Properties predicted by machine learning for possibly hypothetical materials.

ML-r2SCAN predicts that Tl2CuAgTe2O10 (C2/c) (at 300 K) has a heat capacity weighted anharmonic linewidth percent of frequency of 4.01.
ML-r2SCAN predicts that NbTlO3 (Pna2_1) (at 300 K) has a heat capacity weighted anharmonic linewidth percent of frequency of 6.31.